Values estimated by a neural network for known or invented materials:

Within ML-r2SCAN, P0.57Al0.25Se0.18 glass (remark: a learned potential made the glass) is found to have a static dielectric constant of 11.

The Ho_In defect in cubic GaIn7P8 (F-43m) (in the growth that favours it most) was studied in ML-r2SCAN+rVV10 with HSE06 band edges (remark: further charges may be stable), where its formation energy with Fermi level in mid gap equals 1.7 eV.

Sm4C15S3N14 (C2/m) was studied in ML-r2SCAN, where its formation energy equals -0.3 eV/atom.

Within ML-r2SCAN, Zr2SbP (P63/mmc) is found to have a shear modulus of 72 GPa.

Within ML-r2SCAN with HSE06's shift, Te0.83Sn0.17 glass (remark: a learned potential made the glass; this method failed a lab check) is found to have an estimated Tauc gap of 0.3 eV.

orthorhombic copper aluminum ditelluride (CuAlTe2) (Pca21) was studied in ML-r2SCAN+rVV10 and PBEsol+U, where its electronic permittivity equals 10.

SrBeHf7O16 (P1) was studied in ML-PBE0, where its estimated band gap equals 6.7 eV.

Within ML-r2SCAN+rVV10 with HSE06 band edges, the interface between Re(0001) and Ti-ended PbTiO3(100) is found to have an electron barrier of 0.6 eV.

The (001) surface of AlOsS4 (P21/c) was studied in ML-r2SCAN, where its surface energy equals 0.8 J/m2.

Within ML-r2SCAN, Hf3Rh5 on AlN(000-1) is found to have an interface energy of 2.3 J/m².

Dy8Bi2Te (C2/m) was studied in ML-r2SCAN, where its plasma frequency equals 2.0 eV.

Within ML-RPBE, the tetragonal Hf4Si3Ge(111) surface (P-4m2) is found to have an adsorption energy of H by RPBE of -0.2 eV.

monoclinic Al5Ru2Fe4Nb (P2/m) was studied in ML-r2SCAN, where its bulk modulus equals 161 GPa.

cubic W2VY (Fm-3m) was studied in ML-r2SCAN, where its estimated band gap equals 0.0 eV.

In0.43Te0.31Se0.26 glass was studied in ML-r2SCAN+rVV10 (remark: a learned potential made the glass), where its density equals 5.6 g/cm³.

A neutral O vacancy in Li5GaO4 (Pbca) (O-rich) was studied in ML-r2SCAN, where its formation energy equals 5.2 eV.